Predictions of a model fitted to DFT for materials that may not exist (not first-principles results).

With ML-r2SCAN meta-GGA, we obtain for YRh$_{2}$P (P2$_{1}$/c) an interband ε$_{2}$ at 0.75 eV of 33.7.

Calculations on Cu$_{7}$Cr$_{9}$La$_{2}$O$_{30}$ (Immm) with ML-r2SCAN+U yield a spin polarization at E$_{F}$ of 99 %.

Calculations on GaPd$_{2}$Hf$_{2}$Sb (I$\bar{4}$2d) (300 K) with ML-r2SCAN meta-GGA yield a median speed of heat-carrying phonons of 2.30 km s⁻¹.

Calculations on Al$_{2}$SrTe$_{4}$ (I4/m) with ML-r2SCAN+rVV10 yield an estimated smallest valence-to-conduction band separation at the same k-point of 2.21 eV.

Calculations on Sc2Ir4SrSn3 (P-4m2) with ML-r2SCAN meta-GGA yield a product of resistivity and electron mean free path along the least favourable axis of 36.8 ×10⁻¹⁶ Ω m².

With ML-r2SCAN meta-GGA, we obtain for CuTi2NiSc2Al2 (P-4m2) a stiffness coefficient c$_{13}$ of 92 GPa.

With ML-r2SCAN meta-GGA, we obtain for AgSi (P-1) an interband ε$_{2}$ at 3 eV of 16.9.

With ML-r2SCAN meta-GGA, we obtain for CaMnAsH (P4/nmm) an estimated smallest valence-to-conduction band separation at the same k-point of 0.98 eV.

Calculations on KZnF$_{3}$(100) with a Li$_{3}$NbO$_{4}$(100) overlayer with ML-r2SCAN+rVV10 yield a minimum interfacial distance of 1.94 Å.

With ML-r2SCAN meta-GGA, we obtain for Cu$_{5}$Si$_{3}$B (P6$_{3}$/mcm) a bulk modulus of 150 GPa.

Calculations on TaZr$_{3}$Ca$_{23}$KO$_{32}$ (Cm) with ML-r2SCAN0 yield a D$_{calc}$ of 3.74 g/cm³.

With ML-PBEsol+U, we obtain for Tl3FeF8 (P1) an ionic dielectric constant of 12.1.